Values estimated by a neural network for possibly hypothetical materials

Q: What does ML-r2SCAN+rVV10 with HSE06 band edges give for Pm-3m YPt3(100) on P63/mmc BaAgSb(10-10) (remark: this method failed a lab check)?
A: The φ_Bn is 0.68 eV.

Q: What does ML-r2SCAN+rVV10 with HSE06 band edges give for the Cu₃Au(110) [Pm3̄m]/CuBSe₂(101) [I4̄2d] interface (remark: this method failed a lab check)?
A: The φ_Bn is 1.66 eV.

Task: estimate the ML-r2SCAN+rVV10 with HSE06 band edges result for the NdHg(100) [Pm3̄m]/BaZrN₂(001) [P4/nmm] interface, fit 2 (remark: this method failed a lab check; 4f levels left out).
Answer: φ_Bn 0.07 eV

Task: estimate the ML-r2SCAN+rVV10 with HSE06 band edges result for I4/mmm In(110) on Fm-3m Li2Te(110) (remark: this method failed a lab check).
Answer: φ_Bn 1.40 eV

Task: estimate the ML-r2SCAN+rVV10 with HSE06 band edges result for the Tb(101̄1) [P6₃/mmc]/NiF₂(100) [P4₂/mnm] interface (remark: this method failed a lab check; 4f levels left out).
Answer: φ_Bn 2.11 eV

Task: estimate the ML-r2SCAN+rVV10 with HSE06 band edges result for the RuO₂(101) [P4₂/mnm]/Ta₂O₅(100) [C2/c] interface (remark: this method failed a lab check).
Answer: φ_Bn 2.13 eV

Task: estimate the ML-r2SCAN+rVV10 with HSE06 band edges result for the TaAs(101) [I4₁md]/AgGaS₂(110) [I4̄2d] interface (remark: this method failed a lab check).
Answer: φ_Bn 0.64 eV

Q: What does ML-r2SCAN+rVV10 with HSE06 band edges give for the TiN(100) [Fm3̄m]/GaSb(100) [F4̄3m] interface (remark: this method failed a lab check)?
A: The φ_Bn is 0.60 eV.